{"compound": "Ge1 O8 Sc4", "space_group": "P63mc", "method": "ML-DFT (r2SCAN)", "net moment [μB per atom]": 0.00}
{"compound": "CdMgGe2P4", "space_group": "I-4", "method": "ML-r2SCAN with spin–orbit coupling", "valence spin splitting coefficient α [eV Å]": 0.092}
{"compound": "Al1 K2 Mo1", "space_group": "P4/mmm", "method": "ML-DFT (r2SCAN)", "lowest plasmon [eV]": 7}
{"compound": "B2 Pd2 Pt3", "space_group": "C2/m", "method": "ML-DFT (r2SCAN)", "resistivity times mean free path along worst axis [×10⁻¹⁶ Ω m²]": 15}
{"compound": "Er3Ga2", "space_group": "Fddd", "method": "ML-DFT (r2SCAN)", "lowest plasmon [eV]": 14}
{"compound": "Ge3 V5", "space_group": "I4/mcm", "method": "ML-DFT (r2SCAN)", "elastic constant (C13) [GPa]": 60}
{"compound": "O4 Sc1 Ta1", "space_group": "P-1", "method": "ML-r2SCAN shifted to the HSE06 gap", "direct absorption at 589 nm [per μm]": 0}
{"compound": "Ag (111) on a Pd2Si (10−11) substrate", "method": "ML-r2SCAN+rVV10", "remark": "this method failed a lab check", "contact angle [degrees]": 43}